Surrogate-model predictions for known or invented materials.

crystal, space group, theory, mean sound speed [km/s]
WLaSr2N3, Cmcm, ML-r²SCAN, 2.85
IrRhTi2, P4/mmm, ML-r²SCAN, 2.95
LiAsTeO6, P4_2nm, ML-r²SCAN, 4.80
WAl3TiMg3, I-4, ML-r²SCAN+rVV10, 3.67
Ca2Mg2Si2Pt, Fdd2, ML-r²SCAN, 3.29
ordered Zr1.2Ti1.8O, Cm, ML-r²SCAN, 4.19
PtCa4Sb4, P4_2/nmc, ML-r²SCAN+rVV10, 2.14
Zr2Co3Ho, P6/mmm, ML-r²SCAN, 2.68
Al2ZnSr2, C2/m, ML-r²SCAN, 2.78
MoSc9, C2/m, ML-r²SCAN, 3.33
La2Au6Si, P-3m1, ML-r²SCAN, 1.56
AgZn2, Cmcm, ML-r²SCAN, 2.35
Mn4Al3, C2/m, ML-r²SCAN, 3.91
At6Sn2NS, Fm-3m, ML-r²SCAN+rVV10, 1.32
Sr6Nb3TeIr3O21, P21/c, ML-r²SCAN, 3.79
NiCrSc2Si2C, P6_3/mmc, ML-r²SCAN, 5.07
SnBa2S4, P-1, ML-r²SCAN+rVV10, 2.09
YLa3As4, Cmmm, ML-r²SCAN, 3.11
Ba7MnTa16O48, P-31m, ML-r²SCAN, 2.67
Ca2N4InAs3, P-4m2, ML-r²SCAN, 2.86
VCa3Y4, I4/mmm, ML-r²SCAN, 2.56
Ga5AgTi6, P3, ML-r²SCAN, 3.56
Pt2AuRh, R3m, ML-r²SCAN, 2.03
Y3AlSi3, Fd-3m, ML-r²SCAN, 4.15